Approximate values from a learned model for known or invented materials (not first-principles results)

1. monoclinic KInMo₂O₈ in P2₁, #4: ML-r2SCAN meta-GGA highest polar longitudinal frequency 989 cm-1
2. rhombohedral SrCr₂O₇ in R32, #155: ML-r2SCAN meta-GGA highest polar longitudinal frequency 1074 cm-1
3. tetragonal PbCuF₄ in I4/mcm, #140: ML-r2SCAN meta-GGA highest polar longitudinal frequency 539 cm-1
4. Rb2YCl5 in Pnma: ML-r2SCAN+rVV10 and r2SCAN highest polar longitudinal frequency 290 cm-1
5. orthorhombic La₂CO₄Te in Pbcm, #57: ML-r2SCAN meta-GGA highest polar longitudinal frequency 1517 cm-1
6. tetragonal AgIn₃P₂Se₂ in P4̄m2, #115: ML-r2SCAN and r2SCAN+rVV10 highest polar longitudinal frequency 334 cm-1
7. PrSBr in P4/nmm: ML-r2SCAN and r2SCAN+rVV10 highest polar longitudinal frequency 328 cm-1
8. trigonal Ca₂CdTe₃Pt₃O₁₈ in P3m1, #156: ML-r2SCAN meta-GGA highest polar longitudinal frequency 767 cm-1
9. orthorhombic BaRaCa₂Sb₂Se in I222, #23: ML-r2SCAN and r2SCAN+rVV10 highest polar longitudinal frequency 233 cm-1
10. monoclinic AlTa(PO₄)₂(WO₄) in Cc, #9: ML-r2SCAN meta-GGA highest polar longitudinal frequency 1255 cm-1
11. monoclinic Na₃Sc₃Te₄Se₃S in Cc, #9: ML-r2SCAN and r2SCAN+rVV10 highest polar longitudinal frequency 316 cm-1
12. orthorhombic Rb₂Na₃VCSe₆ in Pna2₁, #33: ML-r2SCAN+rVV10 and r2SCAN highest polar longitudinal frequency 1030 cm-1
13. LiSbF4 in I41/a: ML-r2SCAN meta-GGA highest polar longitudinal frequency 573 cm-1
14. monoclinic CaTa₇O₇F₂₃ in Pc, #7: ML-r2SCAN meta-GGA highest polar longitudinal frequency 946 cm-1
15. jervisite (NaScSi₂O₆): ML-r2SCAN meta-GGA highest polar longitudinal frequency 1155 cm-1
16. trigonal ZnCoNpO₆ in P3̄1c, #163: ML-r2SCAN+U and HSE06 highest polar longitudinal frequency 750 cm-1